Within ML-r²SCAN, ZrNi on AlP(110) is found to have a γ_int of 0.1 J/m2.
Within ML-r²SCAN, the HfMo2/3C-SiC(110) interface is found to have a γ_int of 1.8 J/m2.
the TiZn2/Cd2SeTe(001) interface was studied in ML-r²SCAN, where its γ_int equals 0.4 J/m2.
the Ti2AlC/GaSb(001) interface was studied in ML-r²SCAN, where its γ_int equals 0.3 J/m2.